Surrogate-model predictions

Q: What does ML-estimated DFT-HSE06 give for the Mg_Zr–Sn_Zr center in monoclinic ZrO2?
A: The binding energy (positive if they attract) (Mg_Zr(0) + Sn_Zr(0) → Mg_Zr–Sn_Zr(0)) is 0.32 eV.

Q: What does ML-predicted DFT-HSE06 give for the Sc_In–Li_i center in ZB InP?
A: The binding energy (positive if they attract) (Sc_In(0) + Li_i(+1) → Sc_In–Li_i(+1)) is 0.02 eV.

Q: What does ML-estimated DFT-HSE06 give for the Li_Hf–Mg_Hf center in o-HfO2 (Pca2_1, No. 29)?
A: The binding energy (positive if they attract) (Li_Hf(0) + Mg_Hf(0) → Li_Hf–Mg_Hf(0)) is 1.54 eV.

Task: estimate the surrogate DFT-HSE06 result for the Li_Al–Te_O center in alpha-Al2O3.
Answer: binding energy (positive if they attract) (between neutral defects) 4.21 eV

Task: estimate the ML-estimated DFT-HSE06 result for the Zn_Si–Zn_Si center in 3C-SiC.
Answer: binding energy (positive if they attract) (Zn_Si(-1) + Zn_Si(-1) → Zn_Si–Zn_Si(-2)) -0.14 eV

Task: estimate the ML-estimated DFT-r2SCAN result for Zn migration by the interstitial mechanism in ZrSiO4 (I41/amd) (zircon-type, charge 0).
Answer: migration barrier 0.33 eV

Q: What does ML-estimated DFT-HSE06 give for F on N's site next to interstitial N in wurtzite GaN (P63mc) (remark: shallow levels aren't counted)?
A: The transition level above valence band (+1/-1) is 3.08 eV.

Task: estimate the estimated DFT-HSE06 result for Re on Zr's site next to interstitial O in HfZrO4 (Pc) (an ordered alloy) (remark: shallow levels aren't counted).
Answer: transition level above valence band (+3/+1) 1.64 eV

Q: What does surrogate DFT-HSE06 give for B on Ge's site next to interstitial Ni in diamond-cubic Ge (Fd-3m)?
A: The binding energy (positive if they attract) (B_Ge(-1) + Ni_i(0) + h⁺ → B_Ge–Ni_i(0)) is 0.3 eV.

Q: What does ML-DFT-HSE06 give for the complex formed by a phosphorus dopant on a silicon site and vanadium at an interstitial site in alpha-quartz SiO2?
A: The binding energy (positive if they attract) (P_Si(+1) + vanadium_i(0) → P_Si–vanadium_i(+1)) is 1.28 eV.

Q: What does estimated DFT-r2SCAN give for Ta_i diffusion in zincblende BAs (1+ charge state)?
A: The migration barrier is 2.63 eV.

Q: What does ML-predicted DFT-HSE06 give for the S_O–Mn_i center in rutile GeO2 (P4_2/mnm, No. 136)?
A: The binding energy (positive if they attract) (S_O(+1) + Mn_i(+3) → S_O–Mn_i(+4)) is 0.02 eV.

Q: What does ML-DFT-r2SCAN give for Li migration by the vacancy mechanism in Y2O3 (Ia-3) (bixbyite, on Y's site, paired with a vacancy of Y, charge -5)?
A: The migration barrier is 1.86 eV.

Task: estimate the surrogate DFT-HSE06 result for the As_O–F_O center in hexagonal La2O3.
Answer: binding energy (positive if they attract) (As_O(-1) + F_O(-1) → As_O–F_O(-2)) 0.59 eV

Task: estimate the ML-estimated DFT-r2SCAN result for diffusion of the W_In-V_In complex in bixbyite In2O3 (2- charge state).
Answer: migration barrier 3.17 eV

Q: What does ML-DFT-HSE06 give for the Al_Ti–Be_i center in tetragonal SrTiO3 (I4/mcm, No. 140) (remark: shallow levels aren't counted)?
A: The transition level below conduction band (+2/+1) is 3.03 eV.

Task: estimate the estimated DFT-HSE06 result for the Al_Si–Sb_Si center in β-Si3N4 (remark: shallow levels aren't counted).
Answer: transition level above valence band (0/-2) 4.04 eV

Task: estimate the ML-DFT-HSE06 result for the Be_Ga–Li_Ga center in zincblende GaAs.
Answer: binding energy (positive if they attract) (Be_Ga(-1) + Li_Ga(-1) → Be_Ga–Li_Ga(-2)) -0.16 eV

Q: What does ML-predicted DFT-HSE06 give for the Cu_i–Li_i center in c-Si?
A: The binding energy (positive if they attract) (Cu_i(+1) + Li_i(+1) → Cu_i–Li_i(+2)) is -0.23 eV.

Task: estimate the ML-estimated DFT-HSE06 result for the Ba_Sc–Ba_Sc center in cubic Sc2O3 (Ia-3, No. 206).
Answer: binding energy (positive if they attract) (Ba_Sc(0) + Ba_Sc(+1) → Ba_Sc–Ba_Sc(+1)) 0.74 eV

Task: estimate the ML-predicted DFT-HSE06 result for W on In's site next to interstitial F in InGaZnO4 (P2/m) (an ordered alloy).
Answer: binding energy (positive if they attract) (between neutral defects) 2.68 eV

Q: What does ML-estimated DFT-HSE06 give for the Mn_Ti–Si_Ti center in anatase TiO2 (I4_1/amd, No. 141)?
A: The binding energy (positive if they attract) (between neutral defects) is 0.1 eV.

Task: estimate the ML-estimated DFT-HSE06 result for the Sr_B–V_B center in h-BN (remark: shallow levels aren't counted).
Answer: transition level above valence band (-1/-2) 4.02 eV

Task: estimate the ML-estimated DFT-r2SCAN result for Ge_i diffusion in zincblende ZnS (2+ charge state).
Answer: migration barrier 1.01 eV

Q: What does ML-DFT-r2SCAN give for diffusion of the Nb_Ca-V_Ca complex in fluorite-type CaF2 (1+ charge state)?
A: The migration barrier is 3.08 eV.

Q: What does surrogate DFT-HSE06 give for the S_O–Zn_Si center in zircon-type HfSiO4 (remark: shallow levels aren't counted)?
A: The transition level above valence band (0/-2) is 2.89 eV.